Approximate values from a learned model (not simulated directly).

When In2NiGaO6 (P1) is calculated with ML-r2SCAN+U, the d ln μ/d ln V of the magnetic moment μ is 1.1.
We ran ML-r²SCAN on La3CoGeS7 (P63) and found that its F_vib including zero-point energy at 200 K is 14 meV/atom.
When K2PdZn (R3m) is calculated with ML-r2SCAN+rVV10, the magnetic moment is 0.00 μB/atom.
We ran ML-r²SCAN on Ca2Ir4Ru3Al (P-4m2) and found that its ε′(633 nm) is 0.